Task: estimate the ML-r²SCAN+rVV10 with HSE06 band edges result for P63/mmc Ti(0001) on R-3m Bi4Te3(10-11) (remark: this method failed a lab check).
Answer: Schottky barrier Φn -0.04 eV

Q: What does ML-r²SCAN+rVV10 with HSE06 band edges give for CoAl₂O₄ (110) [Fd3̄m] covered by Hf₂S (101̄0) [P6₃/mmc], coincidence cell 2 (remark: this method failed a lab check)?
A: The Schottky barrier Φn is 2.31 eV.

Task: estimate the ML-r²SCAN+rVV10 with HSE06 band edges result for InGaAs₂ (112) [P4̄m2] [zincblende (110)] covered by Au (111) [Fm3̄m] (remark: this method failed a lab check).
Answer: Schottky barrier Φn 0.13 eV

Task: estimate the ML-r²SCAN+rVV10 with HSE06 band edges result for Pm-3m PdCu3(100) on P63/mmc Zr2N2S(0001) (remark: this method failed a lab check).
Answer: Schottky barrier Φn 0.01 eV